Estimated by a model fitted to DFT

* BaMoO3(110)/NdPt2(100) stack: ML-predicted r2SCAN+rVV10 work of separation W_sep 2.06 J/m²
* LaCu2(10-11)/PrPt2(100) stack: ML-predicted r2SCAN+rVV10 work of separation W_sep 2.72 J/m²
* IrO2(110)/Ag(100) stack: ML-predicted r2SCAN+rVV10 work of separation W_sep 1.79 J/m²
* Nb2GaC(0001)/AuSn(0001) stack: ML-predicted r2SCAN+rVV10 work of separation W_sep 3.45 J/m²
* Hf(0001) on NaTaO3(001) (orthorhombic perovskite structure): ML-predicted r2SCAN+rVV10 (remark: this method failed a lab check: a work of adhesion's change between two substrates) work of separation W_sep 2.39 J/m²
* AuSn4(110)/LuNbO4(110) stack: ML-predicted r2SCAN+rVV10 (remark: this method failed a lab check: work of separation) work of separation W_sep 0.7 J/m²
* Fm-3m ScSe(100) on Fm-3m LiI(100): ML-predicted r2SCAN+rVV10 (remark: this method failed a lab check: work of separation) work of separation W_sep 0.26 J/m²
* film of AgMg(110) on spinel-type ZnAl2O4(001): ML-predicted r2SCAN+rVV10 (remark: this method failed a lab check: a work of adhesion's change between two substrates) work of separation W_sep 1.35 J/m²
* Ru(0001)/LaYO3(110) stack: ML-predicted r2SCAN+rVV10 (remark: this method failed a lab check: work of separation) work of separation W_sep 1.35 J/m²
* Pnma Sr2Si(100) on Pca21 HfO2(100): ML-predicted r2SCAN+rVV10 work of separation W_sep 0.99 J/m²
* Fe2B(001)/Ti2O(0001) stack: ML-predicted r2SCAN+rVV10 work of separation W_sep 5.77 J/m²
* Ni3Se2(01-12)/As2Se3(010) stack: ML-predicted r2SCAN+rVV10 (remark: this method failed a lab check: work of separation) work of separation W_sep 0.45 J/m²